Estimated by a model fitted to DFT

orthorhombic Si2N2O, complex of F on the N site and W in place of one Si atom | ML-estimated HSE06 | binding energy (positive if they attract) (F_N(-2) + W_Si(0) → F_N–W_Si(-2)): 1.85 eV
monoclinic HfO2 in P21/c, Ta_Hf substitutional defect with Cd occupying one Hf site as its nearest neighbour | ML-predicted HSE06 | pair binding energy at total charge -2: 0.17 eV
β-Ga2O3, substitutional As on the O sublattice paired with Cu on the Ga site | ML-estimated HSE06 | neutral-state association energy: 2.36 eV
4H-SiC, Bi on Si's site next to S on Si's site | surrogate HSE06 | binding energy (positive if they attract) (Fermi level at the conduction band's bottom): 0.72 eV